Estimates, from a fitted model

Columns: ML-estimated thermal conductivity [W/m·K]; ML-estimated average atomic volume [Å³]; ML-estimated H_V [GPa]; ML-estimated highest phonon frequency [cm⁻¹]; ML-estimated bulk modulus B [GPa]
Zr2Bi2Te7 1.08 31.6 1.15 200 32.2
CrAs2 6.4 16.08 7.1 320 121
Y1.2Yb0.8Si2O7 (space group C2/m) 4.74 12.72 10.3 1100 145
Cl6PbRb4 0.473 33.9 0.395 190 14.1
NaY2F7 3.05 12.84 2.44 480 83
Ba6Lu2S3O18 1.71 15.26 3.93 1100 80
V4ZnSb2 4.19 16.71 5.3 330 108
YbH3 5.2 9.41 4.09 1500 56
ZnSnSb1.4As0.6 2.26 28.9 3.33 230 56
HoGaO3 6.7 11.61 12.2 690 188
Mn3Zn2O8 4.42 10.29 9.6 670 173
YNiAs 9.2 18.12 5.1 230 104
Cu3Sb0.94Sn0.06S4 3.16 19.66 2.38 340 71
Ho5CrSiSe3S7 0.97 21.8 3.79 490 71
LiDy(WO4)2 2.74 12.15 4.84 940 119
CsIn3Se5 0.73 31.9 1.49 250 19.3
Zn8Ni3Sn2Sb10 18.3 22.3 4.13 220 67
monoclinic Cs0.6Rb0.4GaS2 (space group C2/c) 1.20 28.7 1.49 420 24.1
TiCu2S4 1.45 17.99 2.64 420 65
RbGaTe2 1.16 35.5 1.03 230 17.7
Y0.99Sc0.01PO4 9.8 11.93 8.1 1100 146
NiP4Ge3 8.5 18.66 7.5 390 92
SrPt2Se5 1.72 23.5 2.06 220 45.8
Li2Ga2SiO6 5.4 10.82 8.0 970 93
Sr3Sn2.45Bi0.55Cu8 18.7 19.62 4.16 230 67
Cu3TaS3.95Ag0.05 3.40 20.2 2.87 420 44.1
CuFe1.977Cr0.023O4 6.3 10.53 7.9 680 156
Sc1.2Yb0.8Si2O7 5.1 11.95 10.7 1100 159
Cs2ZrCrO6 1.71 18.13 4.05 940 41.9
cubic perovskite CsZnF3 2.85 15.60 2.09 360 67
AgBi5Se8 0.65 27.8 1.08 180 45.0
KBeSb 8.6 27.5 2.87 550 31.2